Ba5PdGa2 in I4/mcm; ML-r2SCAN meta-GGA; ω_p 1.66 eV
Ca₅FePb₃ in R3m; ML-r2SCAN meta-GGA; ω_p 1.37 eV
BeHf₈Te₄ in I-42m; ML-r2SCAN+rVV10; ω_p 2.20 eV
NaLiY₅B₈ in P3m1; ML-r2SCAN meta-GGA; ω_p 2.82 eV
Li₂InBi in Fm-3m; ML-r2SCAN+rVV10; ω_p 4.81 eV
La4In9NiIr3 in P3m1; ML-r2SCAN meta-GGA; ω_p 2.71 eV
V₅RuCr₄ in P4/mmm; ML-r2SCAN meta-GGA; ω_p 4.66 eV
Zr₆ZnSi₆Rh₇W in I-42d; ML-r2SCAN meta-GGA; ω_p 2.05 eV
Ti₂Nb₆Rh in C2/m; ML-r2SCAN meta-GGA; ω_p 4.25 eV
Fe15Ni in Pm-3m; ML-r2SCAN meta-GGA; ω_p 5.84 eV
Hf₂PdAs in P2₁/c; ML-r2SCAN meta-GGA; ω_p 2.55 eV
GaCu6SiAs5 in Pnma; ML-r2SCAN meta-GGA; ω_p 2.48 eV
Mn₂Co₂NiPtAl₂ in P-4m2; ML-r2SCAN meta-GGA; ω_p 5.00 eV
MnAu₆Li in I4/mmm; ML-r2SCAN meta-GGA; ω_p 6.23 eV
EuScGaNi₃Pt₇ in C2/m; ML-r2SCAN meta-GGA; ω_p 2.97 eV
Zr₃SiN in Cmcm; ML-r2SCAN meta-GGA; ω_p 3.34 eV